Machine-learning estimates, not calculations

- wurtzite ZnO [P63mc], S on O's site next to interstitial Mn: ML-HSE06 association energy (positive means attraction) for S_O (q = 0) + Mn_i (q = +1) -> (S_O-Mn_i) (q = +1) 0.11 eV
- GaAs [F-43m], migration of the scandium interstitial, zinc-blende, 3+ charge state: estimated r2SCAN migration barrier 1.47 eV
- 4H-SiC [P63mc], phosphorus-scandium pair (P_C–Sc_C): surrogate HSE06 association energy (positive means attraction) for P_C (q = +1) + Sc_C (q = +1) -> (P_C-Sc_C) (q = +2) -0.07 eV
- β-Ga2O3, hafnium-manganese pair (Hf_Ga–Mn_Ga): estimated HSE06 association energy (positive means attraction) for Hf_Ga (q = +1) + Mn_Ga (q = 0) -> (Hf_Ga-Mn_Ga) (q = +1) 0.13 eV